trigonal Na2PtC2 (sodium platinum carbide) [No. 164] (at 300 K) was studied in ML-r²SCAN, where its median relaxation time of heat-carrying phonons equals 5 ps.

trigonal ScOFe [No. 156] was studied in ML-r²SCAN, where its spectral reflectance R(λ) at 450 nm equals 41 %.